Compound & Symmetry & Case & Functional & Remark & Result \\
\hline
amorphous Si0.6Ti0.4O1.71N0.19 on GaN & - & - & ML-r²SCAN with hybrid band edges & a learned potential made the glass; this method failed a lab check & conduction-band offset ΔE_c (Si0.6Ti0.4O1.71N0.19 relative to GaN) 1.73 eV \\
MgGa2GeO6 & R-3m & - & ML-r²SCAN & without LO-TO splitting & highest Γ-point phonon frequency 782 cm^-1 \\
tetragonal Ti2RhGaLi2O8 & P43212, #96 & - & ML-HSE06 & - & estimated VBM–CBM gap 3.71 eV \\
orthorhombic MoOs2Nd2 & Immm, #71 & - & ML-r²SCAN & 4f levels left out & estimated VBM–CBM gap 0.00 eV \\
tetragonal ordered In0.5Al0.5N & I-42d, #122 & Sn at the In position & ML-r²SCAN with HSE06 band edges & further charges may be stable & transition level ε(+1/0) measured from the VBM 2.56 eV \\
Ba8InGa3Te20As4 & Cmc21 & As vacancy, in the growth that favours it most & ML-r²SCAN+rVV10 with HSE06 band edges & further charges may be stable & formation energy for E_F in the middle of the band gap 1.01 eV \\
Y3GeTe2 & I4/mmm & Ge and Y on each other's sites, charge: 0 & ML-r²SCAN & - & formation energy of a close antisite pair 7.05 eV \\
crystalline Ni3Ti in contact with a-SiO2 & - & - & ML-r²SCAN & a learned potential made the glass; this method failed a lab check & WF_eff 4.17 eV \\
hexagonal Zn3NbIr2V3 & P-62m, #189 & - & ML-r²SCAN & - & plasma frequency 2.19 eV \\
rhombohedral SmCsSe2 & R-3m, #166 & at 300 K & ML-r²SCAN+rVV10 & - & isotope-pure lattice thermal conductivity (LTC) 2.85 W m-1 K-1 \\
tetragonal V5GeSi2 & I4/mcm, #140 & - & ML-r²SCAN & - & plasma frequency 2.78 eV \\
face-centered cubic magnesium metal & - & iridium dissolved at low concentration & ML-r²SCAN & - & E_sol relative to the pure solute element -1.04 eV \\
trigonal thallous nitrate(11-22) surface & P31, #144 & from the bulk band edges & ML-r²SCAN & - & valence band maximum below the vacuum level 6.58 eV \\
tetragonal ZnSnTe2 & I-42d, #122 & P at the Te position & ML-r²SCAN+rVV10 with HSE06 band edges & further charges may be stable & transition level ε(0/−1) measured from the VBM 0.00 eV \\
NiZn6 & Cmcm & - & ML-r²SCAN & - & ΔE_f -0.10 eV per atom \\
tetragonal InNaTe2(110) surface & I4/mcm, #140 & from the bulk band edges & ML-r²SCAN+rVV10 & - & valence band maximum below the vacuum level 4.23 eV \\
HfZr2N4 & Cmc21 & - & ML-r²SCAN & - & effective mass of a hole (m*_h) 0.87 mₑ \\
monoclinic CaBaBr2Cl2F16 & P21, #4 & - & ML-r²SCAN+rVV10 & - & estimated VBM–CBM gap 3.57 eV \\
interface of NaNbO3 with SrHfO3, (001) orientation, at the in-plane lattice constant of SrZrO3 & - & - & an ML model of a dielectric-dependent hybrid+SOC & this method failed a lab check & VBM of NaNbO3 relative to SrHfO3 0.79 eV \\
orthorhombic Ga3RhSr4 & Pmm2, #25 & Ga_Rh + Rh_Ga antisite pair, charge: 0 & ML-r²SCAN & - & formation energy of a close antisite pair 0.37 eV \\
Nb3Pt–Si(100) interface, with interfacial Sb & - & - & ML-r²SCAN & - & interfacial energy 0.64 J m⁻² \\
P3121 GaAsO4(01-12) covered by R-3 CrGeTe3(0001) & - & - & ML-r²SCAN+rVV10 & this method failed a lab check & work of interfacial separation 0.26 J m⁻² \\
amorphous Bi22.2Al15.9Ge1.6O60.3 & - & - & ML-r²SCAN+rVV10 & a learned potential made the glass & Young's modulus E 65 GPa \\
Sr in Ru at 600 K & - & - & ML-r²SCAN & - & free energy of grain boundary segregation -1.67 eV \\